Antisite Nb on the Y sublattice in orthorhombic yttrium niobium oxide Y3NbO7 in No. 20 was studied in ML-DD-RSH-CAM (remark: further charges may be stable), where its (1-/0) level relative to the valence band maximum equals 4.60 eV.
Within ML-r2SCAN+U, orthorhombic copper nickel oxide CuNi4O5 in No. 66 is found to have a K0 of 201 GPa.
orthorhombic LaAuGa2Al intermetallic in No. 44 was studied in ML-r2SCAN, where its predicted band gap equals 0.00 eV.
Within ML-r2SCAN+rVV10 with HSE06 band edges, a film of monoclinic ZrSe3(001) on cubic AlAs(110), coincidence cell 2 is found to have a VBO (ZrSe3 relative to AlAs) of -0.19 eV.